Estimated by a model fitted to DFT

surrogate r²SCAN+rVV10 gives Cmcm CaAg(111) on Fm-3m Al(100) a work of separation W_sep of 1.79 J/m^2. surrogate r²SCAN+rVV10 gives PbTiO3(100) (P4mm) with an AlAs(100) (F-43m) overlayer a work of separation W_sep of 1.78 J/m^2. surrogate r²SCAN+rVV10 gives LaZn(111) (Pm-3m) with an IrO2(101) (P42/mnm) overlayer a work of separation W_sep of 4.36 J/m^2. surrogate r²SCAN+rVV10 gives ThGe(100) (Fm-3m) with a LaZn5(10-10) (P6/mmm) overlayer a work of separation W_sep of 2.03 J/m^2. surrogate r²SCAN+rVV10 predicts that La(100) (Fm-3m) with a HoMg(100) (Pm-3m) overlayer has a work of separation W_sep of 1.93 J/m^2. surrogate r²SCAN+rVV10 predicts that R-3m Bi2GeTe4(0001) on Cmc21 Ag5SbS4(110) has a work of separation W_sep of 0.28 J/m^2. surrogate r²SCAN+rVV10 predicts that Pnma Ni2Si(100) on Pnma NiGe(001) has a work of separation W_sep of 3.11 J/m^2. surrogate r²SCAN+rVV10 predicts that SrHfO3(010) (Pnma) with an ErMg(100) (Pm-3m) overlayer (remark: this method failed a lab check: work of separation) has a work of separation W_sep of 2.02 J/m^2.